Surrogate-model predictions

compound  method  remark  ideal work of separation [J m-2]
CoPt(100) (P4/mmm) on a BN(100) (F-43m) substrate  estimated r2SCAN+rVV10  this method failed a lab check: work of separation  4.41
Cu(100) (Fm-3m) on a SrTl(100) (Pm-3m) substrate  estimated r2SCAN+rVV10  -  2.03